Predictions of a model fitted to DFT for known or invented materials (not calculations):

| formula | symmetry | method | formation energy with spin-orbit coupling [eV/atom] |
|---|---|---|---|
| Mg2HgCs3Br9 | C2 | ML-r2SCAN+U+rVV10 | -1.7 |
| B2CaTaO6 | C2/m | ML-r2SCAN | -2.9 |
| La2Rh4PdP3 | P-4m2 | ML-r2SCAN | -1.1 |
| Pd12Au3Al | Pmmm | ML-r2SCAN | -0.2 |
| Ir5PtSe8 | F-43m | ML-r2SCAN | -0.2 |
| Cs3Ca2PaS6 | P-1 | ML-r2SCAN+rVV10 | -2.0 |
| InIr2U2 | P4/mbm | ML-r2SCAN | -0.7 |
| CoW2Nb | Immm | ML-r2SCAN | 0.1 |
| Ce2MnNa2S6 | C2/m | ML-r2SCAN | -1.7 |
| Mg5Rh6Sn | Cmmm | ML-r2SCAN | -0.6 |
| SnSc4MnS8 | R3m | ML-r2SCAN | -1.7 |
| Al4Ba3Ge2I2O20 | P-31c | ML-r2SCAN | -2.2 |